Estimated by a model fitted to DFT

Within ML-hybrid DFT (HSE06), As on O's site next to Nb on Hf's site in monoclinic HfO2 (P21/c) (remark: shallow levels aren't counted) is found to have a (8+/6+) defect level above the top of the valence band of 0.74 eV.
Mn on Al's site next to Mn on Al's site in alpha-Al2O3 (R-3c) was studied in ML-predicted hybrid DFT (HSE06) (remark: shallow levels aren't counted), where its (1+/0) defect level above the top of the valence band equals 1.99 eV.